# A fitted model's guesses for materials that may not exist (not first-principles results)

Eu2SbMoO7 (C2/m) | ML-hybrid DFT (HSE06) | predicted band gap: 0.05 eV
cubic Sr3B2N4 (No. 221) | ML-GW (G0W0 from r2SCAN) | predicted band gap: 3.82 eV
monoclinic Ag2MgGeSe3S (No. 7) | ML-DD-r2SCANH with spin-orbit coupling | predicted band gap: 2.09 eV
trigonal DyYO2S (No. 156) | ML-hybrid DFT (HSE06) (remark: 4f levels left out) | predicted band gap: 4.16 eV
tetragonal Au2InSbS4 (No. 82) | ML-HSE06+D3 | predicted band gap: 1.07 eV
orthorhombic CsCu3Hg2O6 (No. 64) | ML-hybrid DFT (HSE06) | predicted band gap: 2.22 eV
tetragonal MgAl2SnAs4 (No. 82) | ML-DD-r2SCANH with spin-orbit coupling | predicted band gap: 1.85 eV
rhombohedral Ti6Nb6PdC8S8 (No. 160) | ML-hybrid DFT (HSE06) | predicted band gap: 0.00 eV
monoclinic MgAl2Te2S2 (No. 5) | ML-HSEsol | predicted band gap: 3.08 eV
tetragonal KRbRh2Br8 (No. 83) | ML-hybrid DFT (HSE06) | predicted band gap: 2.23 eV
monoclinic CdTa2Co3Sb3 (No. 9) | ML-hybrid DFT (HSE06) | predicted band gap: 1.51 eV
rhombohedral Ba2NiTe3O12 (No. 166) | ML-hybrid DFT (HSE06) | predicted band gap: 2.93 eV
monoclinic Nd3Si2O8Br (No. 15) | ML-hybrid DFT (HSE06) (remark: 4f levels left out) | predicted band gap: 6.14 eV
trigonal HfZrTi2Zn2 (No. 143) | ML-hybrid DFT (HSE06) | predicted band gap: 0.00 eV
orthorhombic YBi2TaO8 (No. 65) | ML-hybrid DFT (HSE06) | predicted band gap: 0.00 eV
monoclinic Sc4SiPSe2 (No. 10) | ML-hybrid DFT (HSE06) | predicted band gap: 0.00 eV